Estimates for ideal, clean interfaces

surrogate r2SCAN+rVV10 predicts that Pmn21 WTe2(001) on Cmcm FeAl6(100) has a W_sep of 0.7 J/m^2.

surrogate r2SCAN+rVV10 gives I4/mmm MoSi2(110) on R-3m Sr3P2O8(0001) (remark: this method failed a lab check: work of separation) a W_sep of 0.6 J/m^2.

surrogate r2SCAN+rVV10 predicts that BaPd (111) (Cmcm) on YB₂ (10-11) (P6/mmm) has a W_sep of 1.6 J/m^2.

surrogate r2SCAN+rVV10 gives PdGe (101) (Pnma) on Ni₃Sn₄ (100) (C2/m) a W_sep of 2.5 J/m^2.

surrogate r2SCAN+rVV10 predicts that P6/mmm SrAg5(0001) on Fm-3m YSe(100) has a W_sep of 1.1 J/m^2.

surrogate r2SCAN+rVV10 predicts that TiAl (101) (P4/mmm) on La₃TaO₇ (110) (Cmcm) (remark: this method failed a lab check: work of separation) has a W_sep of 1.6 J/m^2.

surrogate r2SCAN+rVV10 predicts that LaRu₂ (110) (Fd-3m) on Ba₂ZrO₄ (110) (I4/mmm) (remark: this method failed a lab check: work of separation) has a W_sep of 1.4 J/m^2.

surrogate r2SCAN+rVV10 gives Os (10-10) (P6₃/mmc) on CrB (010) (Cmcm) a W_sep of 5.8 J/m^2.

surrogate r2SCAN+rVV10 predicts that TiRu (111) (Pm-3m) on Pt₃Ge (101) (I4/mcm) has a W_sep of 4.6 J/m^2.

surrogate r2SCAN+rVV10 gives Pb(001) on BN(110) (zinc blende structure) (remark: this method failed its lab check) a W_sep of 0.6 J/m^2.

surrogate r2SCAN+rVV10 predicts that R3m InSe(0001) on P-3m1 SnS2(0001) has a W_sep of 0.2 J/m^2.

surrogate r2SCAN+rVV10 predicts that VFeSb (110) (F-43m) on Al₂O₃ (100) (C2/m) has a W_sep of 0.6 J/m^2.

surrogate r2SCAN+rVV10 predicts that Ag₂BaGeS₄ (001) (I-42m) on KI (100) (Fm-3m) has a W_sep of 0.4 J/m^2.

surrogate r2SCAN+rVV10 gives Li₂S (111) (Fm-3m) on RuGe (100) (P2₁3) a W_sep of 1 J/m^2.

surrogate r2SCAN+rVV10 gives Nd₂O₂Se (0001) (P-3m1) on V₂O₅ (001) (P2₁/m) a W_sep of 1 J/m^2.

surrogate r2SCAN+rVV10 predicts that Cu₃VS₄ (110) (P-43m) on Ho₂O₃ (110) (Ia-3) has a W_sep of 1 J/m^2.

surrogate r2SCAN+rVV10 gives Pm-3m Ti3AlC(111) on Fm-3m Li2S(111) (remark: this method failed a lab check: work of separation) a W_sep of 0.8 J/m^2.

surrogate r2SCAN+rVV10 predicts that W (111) (Im-3m) on Ti₃AlC₂ (0001) (P6₃/mmc) has a W_sep of 4.2 J/m^2.

surrogate r2SCAN+rVV10 gives RuO₂ (110) (P4₂/mnm) on RbN₃ (101) (I4/mcm) (remark: this method failed a lab check: work of separation) a W_sep of 0.8 J/m^2.

surrogate r2SCAN+rVV10 gives InF₃ (0001) (R-3c) on FeBO₃ (0001) (R-3c) a W_sep of 0.6 J/m^2.

surrogate r2SCAN+rVV10 predicts that TiAl (101) on top of VSi₂ (11−21) (C40 structure) (remark: this method has passed no lab check, and failed one on pairs that react) has a W_sep of 3.5 J/m^2.

surrogate r2SCAN+rVV10 gives CuPd(110) on Mo2N(100) (anti-anatase structure) (remark: this method has passed no lab check, and failed one on pairs that react) a W_sep of 3.3 J/m^2.

surrogate r2SCAN+rVV10 predicts that MgCu₂ (110) (Fd-3m) on CdSe (11-20) (P6₃mc) (remark: this method failed a lab check: work of separation) has a W_sep of 1.4 J/m^2.

surrogate r2SCAN+rVV10 predicts that Nb₃Sn (110) (Pm-3n) on Sc₃InN (110) (Pm-3m) has a W_sep of 3 J/m^2.